Estimates, from a fitted model

compound | ML-estimated static dielectric constant
YbBi2IS4 | 30
NaFe<sub>0.9</sub>Te<sub>2</sub>Ce<sub>0.1</sub>O<sub>6</sub> | 15
Pd<sub>0.6</sub>Ni<sub>0.4</sub>CuO<sub>2</sub> (palladium nickel copper oxide) | 11
Rb<sub>6</sub>Co<sub>2</sub>O<sub>5</sub> (rubidium cobalt oxide) | 9
cubic Ca<sub>2</sub>TaN<sub>3</sub> (calcium tantalum nitride) [#225] | 24
Ni<sub>0.98</sub>Zn<sub>0.02</sub>O (nickel zinc oxide) | 12
Mg2Nb4P2O17 | 15
Sr<sub>2</sub>Gd<sub>2</sub>Ge<sub>4</sub>O<sub>13</sub> | 11
cubic Ba<sub>2</sub>InTaSe<sub>6</sub> (barium indium tantalum selenide) [#225] | 25
K<sub>4</sub>GaHO<sub>4</sub> | 8
Sm3Si2IO8 | 12
Ca<sub>2</sub>PdSn<sub>2</sub>O<sub>8</sub> (calcium palladium tin oxide) | 12
RbRhV<sub>4</sub>O<sub>12</sub> (rubidium rhodium vanadium oxide) | 12
LiMgAsO<sub>4</sub> | 7.6
Bi<sub>7</sub>PO<sub>13</sub> | 41